A machine-learned model estimated all of the following values to approximate the stated functional; they are not calculations or measurements. Some random noise has been added.

At the ML-predicted r2SCAN+rVV10 level, the relaxed work of separation (cost per unit area of detaching the film, with the impurity on the more favourable face) for the Ag(111)-on-rock salt-type TaN(001) interface carrying an amount of N equivalent to 0.81 ML (remark: this method has passed no lab check, and failed one on pairs that react) is 1.3 J/m².
We report the ML-predicted r2SCAN+rVV10 relaxed work of separation (impurity left on the energetically preferred surface) for the Ag(111)/TiSi2(111) (C49 structure) interface after the addition of 1/4 ML of N (remark: this method has passed no lab check, and failed one on pairs that react) as 1.6 J/m².
The ML-predicted r2SCAN+rVV10 work of separation (relaxed separated slabs minus the joined interface, per unit area, with the impurity on its preferred side) for the Nb(110)/La2O3(0001) (A-type sesquioxide structure) boundary decorated with an amount of O equivalent to 0.42 ML (remark: this method failed a lab check: a work of adhesion's change between two substrates) is 1.47 J/m².
The table lists the ML-predicted r2SCAN+rVV10 work of separation for Mo(110)/matlockite-type LaOCl(001) with 9.5 B atoms per square nanometre between film and substrate (remark: this method failed a lab check: a work of adhesion's change between two substrates) as 0.5 J/m².
Density functional theory with ML-predicted r2SCAN puts the film-substrate work of separation (including relaxation, with the impurity remaining on the surface where it is more stable) for Au(111) on SrO-ended cubic perovskite-type SrTiO3(001) with an amount of C equivalent to 0.42 ML between them (remark: not checked against measurements) at 0.5 J/m².
The work of adhesion (energy per area to part the interface into relaxed surfaces, leaving the impurity where the energy is lower) for the Ag(111)/Al2O3(0001) (corundum structure) interface with F at 0.16 monolayer coverage (remark: not checked against measurements), according to ML-predicted r2SCAN, is 0.7 J/m2.
With exchange and correlation described by ML-predicted r2SCAN, the interfacial work of separation (both surfaces relaxed, impurity retained by the one that binds it more strongly) for Zn(0001) in contact with AlF3(11-20) (rhombohedral trifluoride structure) across an interface containing a sheet density of 1.2e15 H atoms per cm² (remark: not checked against measurements) is about 0.0 J/m2.
The ML-predicted r2SCAN prediction for the relaxed work of separation (impurity left on the energetically preferred surface) of the interface between Pd(001) and fluorite-type CdF2(111) containing 4.8e14 C atoms per square centimetre (remark: not checked against measurements) is 0.6 J/m2.
The table lists the ML-predicted r2SCAN relaxed separation energy per unit area for Ag(111) in contact with W-ended WC(0001) (tungsten carbide structure) across an interface containing Si at a coverage of 0.43 ML (remark: not checked against measurements) as 1.5 J/m².
The ML-predicted r2SCAN+rVV10 number for the relaxed work of separation of a film of Sn(100) on KCl(001) (rock salt structure) with P at 0.33 monolayer coverage at the interface (remark: this method failed a lab check: a work of adhesion's change between two substrates) is 0.4 J/m2.
System: a film of Zn(0001) on C-ended tungsten carbide-type WC(0001) with 0.78 ML of Cr at the interface (remark: this method has passed no lab check, and failed one on pairs that react); functional: ML-predicted r2SCAN+rVV10; work of separation (relaxed, with the impurity staying on whichever surface gives the lower energy): about 2.6 J/m2.
If you need the impurity-modified work of separation for an interface holding F at 10.2 atoms per nm² between Nb(110) and Ru-ended RuSi(111) (caesium chloride structure) (remark: this method has passed no lab check, and failed one on pairs that react), ML-predicted r2SCAN+rVV10 gives about 0.7 J/m2.
